Surrogate-model predictions

| formula | functional | remark | work of separation W_sep [J/m²] |
|---|---|---|---|
| Pm-3m PdCu3(110) on P-31m SrSb2O6(10-12) | ML-estimated r2SCAN+rVV10 | this method failed a lab check: work of separation | 1.59 |
| Ti₂N (210) [P4₂/mnm]/Mo (100) [Im3̄m] interface | ML-estimated r2SCAN+rVV10 | - | 4.63 |
| Ag (110) [Fm3̄m]/ThCl₄ (001) [I4₁/amd] interface | ML-estimated r2SCAN+rVV10 | this method failed a lab check: work of separation | 0.47 |
| Pt (110) [Fm3̄m]/TiSi₂ (111) [Fddd] interface | ML-estimated r2SCAN+rVV10 | - | 4.97 |